These calculated values have been blurred a little, so none is exact

approximate DFT-HSE06 gives the Sr_{Hf}–Y_{Hf} center in polar orthorhombic hafnium(IV) oxide [Pca21] (remark: the host may rearrange around Sr_Hf–Y_Hf(+2); the host may rearrange around Sr_Hf(+2)) a binding energy (Sr_{Hf}²⁺ + Y_{Hf}⁰ ⇌ (Sr_{Hf}–Y_{Hf})²⁺, > 0 is attractive) of 0.09 eV.
approximate DFT-HSE06 gives the C_{Ga}–V_{Ga} center in gallium mononitride an acceptor ionization energy (-/0) of 1.6 eV.
approximate DFT-HSE06 predicts that the As_{Si}–Se_{Si} center in elemental silicon has a donor ionization energy (0/+) of -0.12 eV.
approximate DFT-HSE06 gives the F_{O}–Zn_{Ga} center in monoclinic gallium sesquioxide a donor ionization energy (0/+) of 3.55 eV.
approximate DFT-HSE06 gives the P_{Si}–O_{i} center in beta-trisilicon tetranitride (remark: the host may rearrange around O_i(-2)) a binding energy (P_{Si}⁺ + O_{i}²⁻ ⇌ (P_{Si}–O_{i})⁻, > 0 is attractive) of 1.85 eV.
approximate DFT-HSE06 gives the Ta_{Zr}–V_{O} center in monoclinic zirconium(IV) oxide an acceptor ionization energy (-/0) of 4.7 eV.
approximate DFT-HSE06 predicts that the Al_{Hf}–W_{Hf} center in hafnium zirconate [Pc] (ordered mixed crystal) has an acceptor ionization energy (-/0) of 3.66 eV.
approximate DFT-r2SCAN predicts that the In–vacancy pair moving on the Ga sublattice in gallium(III) antimonide (charge state -3) has a migration energy (E_m) for three-dimensional transport of 1.46 eV.
approximate DFT-HSE06 gives the F_{O}–V_{O} center in alpha-aluminum(III) oxide a binding energy (F_{O}⁺ + V_{O}⁻ ⇌ (F_{O}–V_{O})⁰, > 0 is attractive) of 1.22 eV.
approximate DFT-HSE06 predicts that the Be_{Si}–P_{Si} center in 4H-carborundum [P63mc] has a binding energy (Be_{Si}²⁻ + P_{Si}⁺ ⇌ (Be_{Si}–P_{Si})⁻, > 0 is attractive) of 1.18 eV.
approximate DFT-HSE06 predicts that the B_{Si}–P_{Si} center in disilicon dinitride oxide [Cmc21] has a binding energy (neutral pair from neutral constituents, > 0 is attractive) of 5.07 eV.
approximate DFT-HSE06 gives the Te_{As}–Zn_{Ga} center in gallium monoarsenide a binding energy (Fermi energy at the conduction band edge, > 0 is attractive) of 0.63 eV.
approximate DFT-HSE06 predicts that the Be_{B}–V_{N} center in c-boron nitride has an acceptor ionization energy (-/0) of 5.15 eV.
approximate DFT-HSE06 predicts that the C_{O}–F_{i} center in c-diindium trioxide (remark: C_O–F_i(+2) can rearrange into a lower defect; F_i can rearrange into a lower defect) has a binding energy (neutral pair from neutral constituents, > 0 is attractive) of 2.26 eV.
approximate DFT-HSE06 predicts that the Cl–vacancy pair moving on the Te sublattice in cadmium(II) telluride (charge state +3) (remark: The guest and the vacancy have formal charges of one sign, so they may repel, and be kept together only by the definition; The lowest form's or the saddle's largest moves, in the smaller cell and then in HSE06, add up to over 0.8 Å, so HSE06's value is less sure) has a migration energy (E_m) for three-dimensional transport of 1.27 eV.
approximate DFT-HSE06 gives the Al_{Zn}–V_{Ga} center in indium gallium zinc oxide [P2/m] (ordered mixed crystal) (remark: the host may rearrange around Al_Zn–v_Ga(+1); Al_Zn–v_Ga can rearrange into a lower defect; the host may rearrange around v_Ga(0); v_Ga can rearrange into a lower defect) a binding energy (Al_{Zn}⁺ + V_{Ga}⁰ ⇌ (Al_{Zn}–V_{Ga})⁺, > 0 is attractive) of 0.5 eV.
approximate DFT-HSE06 gives B on Al's site next to Ga on Al's site in wurtzite AlN [P63mc] a donor level (0/+) above E_v of 0.13 eV.
approximate DFT-HSE06 gives La on Ca's site next to Y on Ca's site in CaF2 [Fm-3m] (remark: the host may rearrange around La_Ca–Y_Ca(0)) a donor level (0/+) above E_v of 7.97 eV.
approximate DFT-r2SCAN predicts that As migration by the interstitial mechanism in ZnTe [F-43m] (zinc-blende, charge +1) has a migration energy (E_m) for three-dimensional transport of 0.08 eV.
approximate DFT-HSE06 gives the C_{Si}–Ge_{Si} center in low quartz (silicon(IV) oxide) a donor ionization energy (0/+) of 7.07 eV.
approximate DFT-r2SCAN predicts that the Ge–vacancy pair moving on the C sublattice in diamond-cubic carbon (charge state -2) has a migration energy (E_m) for three-dimensional transport of 8.35 eV.